Machine-learning estimates, not calculations

crystal, functional, remark, result
Na(110) on HfSi2(101) (C49 structure), estimated r2SCAN+rVV10, "this method has passed no lab check, and failed one on pairs that react", interfacial cleavage energy 1.12 J/m²
MnGa(001) [P4/mmm] grown on RbLuSe2(0001) [R-3m], estimated r2SCAN+rVV10, this method failed a lab check: work of separation, work of separation (WoS) 0.32 J/m²
Pb2OClF(010) [Cmme] grown on RuSe2(100) [Pa-3], estimated r2SCAN+rVV10, -, work of separation (WoS) 0.74 J/m²
MoSi2(110) [I4/mmm] grown on Nb2AlC(0001) [P63/mmc], estimated r2SCAN+rVV10, -, work of separation (WoS) 4.96 J/m²
PtF4(010) [Fdd2] grown on MoS2(0001) [R3m], estimated r2SCAN+rVV10, -, work of separation (WoS) 0.4 J/m²
CuSe2(101) [Pnnm] grown on TaRu(110) [P4/mmm], estimated r2SCAN+rVV10, -, work of separation (WoS) 3.61 J/m²
P63/mcm Ta5N6(0001) on Fm-3m HfB12(111), estimated r2SCAN+rVV10, -, work of separation (WoS) 4.24 J/m²
Pnnm Zr2Se(100) on I41/a SrWO4(112), estimated r2SCAN+rVV10, this method failed a lab check: work of separation, work of separation (WoS) 0.89 J/m²
LaMg2(110) [Fd-3m] grown on RbMnF3(100) [Pm-3m], estimated r2SCAN+rVV10, this method failed a lab check: work of separation, work of separation (WoS) 1.99 J/m²
I-4 ZnAl2Te4(100) on I4/mmm Rb2HgO2(001), estimated r2SCAN+rVV10, -, work of separation (WoS) 0.2 J/m²
Zr3Te(100) [I-4] grown on CuS2(100) [Pa-3], estimated r2SCAN+rVV10, -, work of separation (WoS) 4.09 J/m²
TiAl(101)/Ta-ended Ta2N(10−11), estimated r2SCAN+rVV10, "this method has passed no lab check, and failed one on pairs that react", interfacial cleavage energy 4.15 J/m²